Estimates for ideal, clean interfaces

We ran estimated r2SCAN+rVV10 on tetragonal ZrO2(001) with a TiAl(110) overlayer (remark: this method failed a lab check: work of separation) and found that its work of separation is 1.71 J/m².
When c-BN(110) with a PrHg(110) overlayer is calculated with estimated r2SCAN+rVV10 (remark: this method failed a lab check: work of separation), the work of separation is 1.14 J/m².